Rough figures, taken from calculations and perturbed at random

crystal, case, functional, remark, charge-conserving binding energy for v_Ge(-1) + H_i(+1) → v_Ge–H_i(0) [eV]
alpha-quartz GeO2, vacancy of Ge next to interstitial H, approximate HSE06, v_Ge–H_i can rearrange into a lower defect; v_Ge can rearrange into a lower defect, 3.34